Properties predicted by machine learning for real and hypothetical materials.

compound; space group; system; method; remark; result
TiH2(101) (I4/mmm)/GeSb2Te4(0001) (R-3m) Schottky contact; -; -; ML-r2SCAN+rVV10 with HSE06 band edges; this method failed a lab check; n-type Schottky barrier height -0.2 eV
tetragonal V2GeSiSe4; I-42m, #121; -; ML-r2SCAN+rVV10; -; estimated band-gap energy 0.1 eV
SnO2(100) covered by CuPd(110); -; -; ML-r2SCAN+rVV10 with HSE06 band edges; -; n-type Schottky barrier height -0.1 eV
orthorhombic Sn3Cd3Ca2S8; Pmmn, #59; -; ML-r2SCAN and r2SCAN+rVV10; -; high-frequency relative permittivity 8
GaN with an amorphous Nb0.6Zr0.4O2.3 overlayer; -; -; ML-r2SCAN with hybrid band edges; "a learned potential made the glass; this method failed a lab check"; electron injection barrier 0.9 eV
trigonal Li2CaS2; P-3m1, #164; neutral Ca monovacancy (V(Ca)), μ_Ca at the Ca-rich limit; ML-r²SCAN; -; formation energy E_f 7.6 eV
amorphous SiO2/HfO2 stack with an oxide layer whose cations are 75% tantalum and 25% phosphorus; -; -; ML-r²SCAN; "a learned potential made the glass; this method failed a lab check; the HfO2 is largely crystalline"; threshold voltage shift -0.31 V
monoclinic AuNiLa2; P2_1/m, #11; -; ML-r²SCAN; -; estimated band-gap energy 0.0 eV
trigonal In4K2O7; P-31m, #162; neutral O monovacancy (V(O)), μ_O at the O-rich limit; ML-r²SCAN; -; formation energy E_f 4.2 eV
orthorhombic Pt2SrBaO6; Pmmn, #59; -; ML-r²SCAN; -; effective mass of a hole (m*h) 2.6 m_e
Tl/AlGaN2(10-10) metal-semiconductor junction; -; -; ML-r2SCAN with HSE06 band edges; this method failed a lab check; n-type Schottky barrier height 1.9 eV
monolayer SnS2/In(101) interface; -; -; ML-r2SCAN+rVV10; -; work of adhesion W_adh for rigid separation 0.6 J/m2